LiCeS2 in R-3m, No. 166 | ML-r²SCAN+rVV10 and HSE06 | total infrared absorption intensity: 2436 km/mol